These calculated values have been blurred a little, so none is exact.

Our approximate hybrid DFT (HSE06) estimate of the interface segregation energy with respect to a bulk-like site in Al₀.₂₅Ga₀.₇₅As for zinc sitting on aluminum or gallium sites where the Al₀.₂₅Ga₀.₇₅As layer meets the underlying GaAs(001) (1.56 × 10¹⁴ atoms per square centimeter) is 0.0 eV.
The approximate PBE0 value of the binding energy (Ge(Si)× + Kᵢ• ⇌ (Ge(Si)–Kᵢ)•, energy cost of separating the pair) for a complex of germanium on the silicon site and a potassium interstitial defect in α-quartz SiO₂ is 0.1 eV.
The binding energy (Fermi energy at the conduction band edge, energy cost of separating the pair) obtained with approximate hybrid DFT (HSE06) for B on Si's site next to Hf on Si's site in α-quartz SiO2 (P3221) is 0.07 eV.
The predicted (0/1+) thermodynamic transition level above the valence band edge for a complex of fluorine on the oxygen site and the silicon vacancy in tetragonal ZrSiO₄ (I4₁/amd, tetragonal) (remark: F_O–v_Si(+1) can rearrange into a lower defect; the host may rearrange around F_O–v_Si(+1); F_O–v_Si can rearrange into a lower defect), using approximate DFT (r2SCAN), is 0.6 eV.
Method: approximate DFT (r2SCAN); property: E_rel (replacing Ga, GaN atomic layer 3, ref. main interface site); structure: manganese sitting on aluminum or gallium sites where the Al₀.₂₅Ga₀.₇₅N layer meets the underlying GaN(0001) (2.85 × 10¹⁴ atoms per square centimeter); value: 0.0 eV.
If you need the binding energy (neutral pair from neutral constituents, energy cost of separating the pair) for a complex of tellurium on the phosphorus site and the gallium vacancy in zinc-blende GaP (remark: v_Ga can rearrange into a lower defect), approximate hybrid DFT (HSE06) gives 3.58 eV.
